Properties predicted by machine learning for materials that may not exist (not calculations)

[ML-r²SCAN] CeTl in Pm-3m, Tl and Ce on each other's sites, charge: 0: formation energy of a close antisite pair = 1.84 eV
[ML-r²SCAN+rVV10] Ga16BiAs15 in P3m1, (11-20) surface: ionization energy = 5.02 eV
[ML-r²SCAN] Ag2Li2HfO4 in Cmce, (001) surface: surface formation energy = 0.78 J m-2
[ML-r²SCAN+rVV10] amorphous B52Si48 oxynitride with 24% N (remark: a learned potential made the glass): formation energy per atom (E_form) = -2.25 eV/atom